Estimated by a model fitted to DFT

Task: estimate the estimated HSE06 result for a Fe–La defect pair (FeGa–LaGa) in wurtzite gallium nitride.
Answer: complex binding energy (positive means attraction) for neutral pair from neutral constituents 0.13 eV

Q: What does ML-estimated HSE06 give for Be on Ga's site next to interstitial H in zinc-blende GaP in F-43m?
A: The complex binding energy (positive means attraction) for neutral pair from neutral constituents is 2.65 eV.

Task: estimate the ML-HSE06 result for C on Sn's site next to N on O's site in rutile SnO2 in P42/mnm (remark: shallow levels aren't counted).
Answer: (+5/+4) defect level below the bottom of the conduction band 2.25 eV

Task: estimate the ML-r²SCAN result for Si-vacancy-assisted migration of Si-site Y in 4H-silicon carbide (q=+3).
Answer: migration barrier 4.82 eV

Task: estimate the ML-predicted HSE06 result for a Ga–Zr defect pair (GaTi–ZrSr) in antiferrodistortive strontium titanate (remark: shallow levels aren't counted).
Answer: (+3/+1) defect level below the bottom of the conduction band 3.04 eV

Q: What does ML-HSE06 give for Sb on Zr's site next to W on Hf's site in HfZrO4 in Pc (an ordered alloy)?
A: The complex binding energy (positive means attraction) for neutral pair from neutral constituents is 0.26 eV.

Task: estimate the estimated HSE06 result for a Ga–In defect pair (GaAl–InAl) in θ-alumina in C2/m.
Answer: complex binding energy (positive means attraction) for neutral pair from neutral constituents 0.01 eV

Task: estimate the estimated HSE06 result for a Hf–Fe defect pair (Hf_Ga–Fe_i) in beta-gallium oxide.
Answer: complex binding energy (positive means attraction) for Fermi energy at mid-gap -0.47 eV

Q: What does surrogate HSE06 give for interstitial Cr diffusion in zinc-blende gallium arsenide (q=+3)?
A: The migration barrier is 1.35 eV.

Task: estimate the ML-HSE06 result for Ta on Al's site next to interstitial Be in zinc-blende AlAs in F-43m.
Answer: complex binding energy (positive means attraction) for (Ta_Al–Be_i)• from Ta_Al• + Be_i× 0.55 eV

Task: estimate the ML-r²SCAN result for interstitial C diffusion in α-quartz germanium dioxide (q=+4).
Answer: migration barrier 1.2 eV

Q: What does ML-predicted r²SCAN give for interstitial Sn diffusion in orthorhombic disilicon dinitride oxide (q=+2)?
A: The migration barrier is 0.91 eV.